# Neural-network predictions for real and hypothetical materials

Compound	Space group	Functional	Result
orthorhombic Pd31Se6	Cmm2, no. 35	ML-r2SCAN+rVV10	predicted band gap 0.00 eV
ZrFeTe5Se5	Cmcm	ML-r2SCAN+rVV10	B0 26.2 GPa